Q: What does ML-DFT-r2SCAN give for a monoclinic Zn3Mg4O7(010) slab in No. 12?
A: The ionization energy is 5.02 eV.

Q: What does ML-r2SCAN+rVV10 give for a tetragonal Ga2SiSe(102) slab in No. 122?
A: The ionization energy is 5.16 eV.

Task: estimate the ML-r2SCAN+rVV10 result for a monoclinic AgHoPbS3(100) slab in No. 12 (remark: 4f levels left out).
Answer: ionization energy 4.81 eV

Task: estimate the ML-DFT-r2SCAN result for the (110) surface of Nb2Pt3Se8 in Pbam.
Answer: ionization energy 5.35 eV